Compound; Method; Remark; Result
In0.3125Ga0.6875Sb/In0.1875Al0.125Ga0.6875Sb on GaAs(001); ML-HSE06 with spin–orbit coupling; this method failed a lab check; E_c(In0.1875Al0.125Ga0.6875Sb) - E_c(In0.3125Ga0.6875Sb) 0.11 eV
Al0.75Ga0.25As0.375Sb0.625/In0.125Al0.5625Ga0.3125Sb heterojunction, (001) orientation, at the in-plane lattice constant of InAs0.75P0.25; ML-HSE06 with spin–orbit coupling; this method failed a lab check; E_c(In0.125Al0.5625Ga0.3125Sb) - E_c(Al0.75Ga0.25As0.375Sb0.625) 0.09 eV
In0.5Al0.5As0.5625Sb0.4375/Zn0.375Cd0.5Mg0.125Se heterojunction, (001) orientation, at the in-plane lattice constant of MgS0.3125Se0.6875; ML-HSE06 with spin–orbit coupling; this method failed a lab check; E_c(Zn0.375Cd0.5Mg0.125Se) - E_c(In0.5Al0.5As0.5625Sb0.4375) -0.54 eV
In0.125Al0.8125Ga0.0625N/In0.125Al0.625Ga0.25N on Mg0.375Zn0.625O(0001); ML-HSE06 with spin–orbit coupling; this method failed a lab check; E_c(In0.125Al0.625Ga0.25N) - E_c(In0.125Al0.8125Ga0.0625N) -0.24 eV
In0.625Ga0.375P/Hg0.0625Zn0.9375S0.8125Te0.1875 on InAs0.375P0.625(001); ML-HSE06 with spin–orbit coupling; this method failed a lab check; E_c(Hg0.0625Zn0.9375S0.8125Te0.1875) - E_c(In0.625Ga0.375P) 0.14 eV
In0.4375Al0.5Ga0.0625P/Mg0.5Cd0.5S heterojunction, (001) orientation, at the in-plane lattice constant of GaAs; ML-HSE06 with spin–orbit coupling; this method failed a lab check; E_c(Cd0.5Mg0.5S) - E_c(In0.4375Al0.5Ga0.0625P) -0.30 eV
ZnTe/Mg0.125Zn0.875Te heterojunction, (001) orientation, at the in-plane lattice constant of InP; ML-HSE06 with spin–orbit coupling; this method failed a lab check; E_c(Zn0.875Mg0.125Te) - E_c(ZnTe) -0.05 eV
In0.1875Ga0.8125As0.5625P0.4375/Ga0.5In0.5P heterojunction, (001) orientation, at the in-plane lattice constant of GaAs; ML-HSE06 with spin–orbit coupling; this method failed a lab check; E_c(In0.5Ga0.5P) - E_c(In0.1875Ga0.8125As0.5625P0.4375) 0.11 eV
Sn0.125Ge0.875/Ge0.5625Si0.4375 heterojunction, (001) orientation, at the in-plane lattice constant of Sn0.75P0.25; ML-HSE06 with spin–orbit coupling; this method failed a lab check; E_c(Si0.4375Ge0.5625) - E_c(Ge0.875Sn0.125) -0.01 eV
Ge0.90625Si0.09375/AlSb0.3125P0.6875 heterojunction, (110) orientation, at the in-plane lattice constant of Ge; ML-HSE06 with spin–orbit coupling; this method failed a lab check; E_c(AlP0.6875Sb0.3125) - E_c(Si0.09375Ge0.90625) -0.19 eV
Al0.75In0.25Sb/Ga0.9375In0.0625Sb heterojunction, (001) orientation, at the in-plane lattice constant of GaSb; ML-HSE06 with spin–orbit coupling; this method failed a lab check; E_c(In0.0625Ga0.9375Sb) - E_c(In0.25Al0.75Sb) -0.50 eV
Si0.125Ge0.75Sn0.125/Hg0.0625Zn0.9375Se0.875Te0.125 on InP(110); ML-HSE06 with spin–orbit coupling; this method failed a lab check; E_c(Hg0.0625Zn0.9375Se0.875Te0.125) - E_c(Si0.125Ge0.75Sn0.125) 0.22 eV
In0.1875Al0.8125As0.125P0.875/In0.5Al0.5P on GaAs(110); ML-HSE06 with spin–orbit coupling; this method failed a lab check; E_c(In0.5Al0.5P) - E_c(In0.1875Al0.8125As0.125P0.875) 0.12 eV
Ga0.3125Al0.6875Sb/Ga0.8125Al0.1875Sb heterojunction, (110) orientation, at the in-plane lattice constant of Ge; ML-HSE06 with spin–orbit coupling; this method failed a lab check; E_c(Al0.1875Ga0.8125Sb) - E_c(Al0.6875Ga0.3125Sb) 0.17 eV
In0.3125Al0.3125Ga0.375As0.25Sb0.75/In0.875Ga0.125As0.8125Sb0.1875 heterojunction, (110) orientation, at the in-plane lattice constant of Zn0.5625Mg0.4375Te; ML-HSE06 with spin–orbit coupling; this method failed a lab check; E_c(In0.875Ga0.125As0.8125Sb0.1875) - E_c(In0.3125Al0.3125Ga0.375As0.25Sb0.75) -0.83 eV
Ge0.1875Si0.8125/Ge0.375Si0.625 heterojunction, (001) orientation, at the in-plane lattice constant of GaAs; ML-HSE06 with spin–orbit coupling; this method failed a lab check; E_c(Si0.625Ge0.375) - E_c(Si0.8125Ge0.1875) 0.17 eV